crystal & functional & γ$_{int}$ [J m-2] \\
\hline
Be5Au on In2AsP(110) & ML-r²SCAN & 0.81 \\